# ML estimates (not calculations)

With ML-r²SCAN, we obtain for TiRu4 (I4/m) a shear modulus G of 124 GPa.
Calculations on a (111) slab of AuAsO4 (#15) with ML-r²SCAN yield a surface formation energy of 0.73 J m⁻².